{"compound": "(211)-oriented Mg1 Ni1 Sn1 surface", "space_group": "F4̄3m", "method": "ML-r2SCAN", "E_surf [J/m²]": 1.2}